These calculated values have been blurred a little, so none is exact.

The approximate r²SCAN with HSE06 band edges result for the n-type Schottky barrier height of a HfRh3 contact to Ge (110) (remark: this method failed its lab check) is 0.73 eV.
For rhombohedral Ni3Se2 (10-11) on tetragonal Hf2Ge (101), the work per unit area to separate the interface into two free surfaces expected from approximate r²SCAN+rVV10 is 3.33 J/m².
Approximate PBE0 (0/1-) acceptor level above the valence band for Be on Ga's site next to Mg on Ga's site in β-Ga2O3 (C2/m): about 1.6 eV.
As for Ca on La's site next to a vacancy of O in rhombohedral LaAlO3 (R-3c), the (1+/0) donor level above the valence band with approximate r2SCAN comes out at about 3.33 eV.
The short answer is that the approximate r2SCAN free energy of grain boundary segregation for Mg solute in hcp Co at 800 K is about -0.5 eV.
For the (3+/2+) triple donor level above the valence band of the Si-W pair (Si_Hf–W_Hf) in ordered Hf0.5Zr0.5O2 (No. 7, ordered mixed crystal), approximate HSE06 yields about 0.60 eV.
For the conduction band lineup (Ge measured from Zn0.9375Mg0.0625Se) of the ZnxMg1−xSe (x = 0.9375)–Ge heterointerface, strained to Ge (110) (remark: this method failed a lab check: barrier for electrons), approximate HSE06 + SOC yields -0.17 eV.
Going by approximate HSE06, the association energy (positive = bound) for (Be_Ga-Si_As) (q = -2) formed from Be_Ga (q = -1) + Si_As (q = -1) for the Be-Si pair (Be_Ga–Si_As) in zinc-blende gallium monoarsenide should be about -0.42 eV.
The association energy (positive = bound) for neutral pair from neutral constituents obtained with approximate HSE06 for the N-H pair (N_O–H_i) in anatase titanium(IV) oxide is 2.5 eV.
For the barrier to long-range migration in three dimensions of Ar diffusing interstitially in rhombohedral lanthanum aluminium oxide (net charge 0), approximate r2SCAN yields 1.15 eV.
The entry for AlOCl on In2Se3-tet (remark: this method failed a lab check: barrier for holes) records the approximate r²SCAN+rVV10 with HSE06 band edges valence band lineup (In2Se3-tet measured from AlOCl) as about 3.18 eV.
